# Surrogate-model predictions for possibly hypothetical materials

ML-r²SCAN+rVV10 run on NaC₄ (Pmma, no. 51), (001) slab finished: surface energy per unit area = 0.3 J/m^2